Estimates, from a fitted model

For each compound: ML-estimated characteristic Debye temperature [K]; ML-estimated thermal conductivity [W/m·K]; ML-estimated bulk modulus B [GPa]; ML-estimated average atomic volume [Å³]; ML-estimated elastic modulus E [gigapascals]
Dy3HfSb5 = 230, 9, 76, 25.5, 104
Ni2MgTl = 240, 53, 101, 14.88, 88
SrCo0.19Ni1.81As2 = 250, 14, 63, 18.39, 80
Ga5La6H3O15 = 370, 2.4, 109, 13.22, 133
BeNaN = 660, 11, 73, 11.46, 122
Y2Rh2La = 180, 9, 74, 24.2, 55
F-43m CrPtTi = 330, 6.7, 202, 14.85, 187
RbNa7Fe2O6 = 340, 1.9, 49.9, 15.92, 50
Al2As2Cs2O7 = 280, 1.4, 35.3, 18.53, 50.1
Cmcm Ni7Re3 = 420, 33, 259, 12.00, 317
V2LaSi20 = 560, 5.5, 111, 16.79, 180
Al0.87Zn1.13 = 380, 66, 80, 16.24, 104
AlPdLa = 230, 11, 79, 21.9, 74
Hf0.92Se0.92O0.08 = 300, 2.6, 128, 19.23, 176
BiAgGd = 180, 1.2, 61, 25.9, 78
Fe2.92Sn0.6Ge0.42Te2 = 200, 3.8, 45.3, 19.66, 61